Surrogate-model predictions for known or invented materials (not first-principles results).

Crystal & Space group & Case & Theory & Remark & Result \\
\hline
CH$_2$N$_6$S$_2$ & P$\bar{1}$, #2 & - & ML-r2SCAN+rVV10 & - & electron effective mass m* 6 m_e \\
Ba$_2$Nb$_{10}$As$_{15}$Pd$_3$ & Imm2, #44 & pair of As_Pd and Pd_As antisite defects, charge: 0 & ML-DFT (r2SCAN) & - & site-exchange energy for two neighboring atoms 1.6 eV \\
Mo$_3$Sc/a-ZrO$_2$ interface & - & - & ML-DFT (r2SCAN) & a learned potential made the glass; this method failed a lab check & Φ$_m$,eff 3.7 eV \\
InZnAgSe$_3$ & Cm, #8 & - & ML-r2SCAN+rVV10 & - & lattice contribution to the thermal conductivity at 300 K (directional average, single isotope per element, r2SCAN + BTE) 1.4 W/m·K \\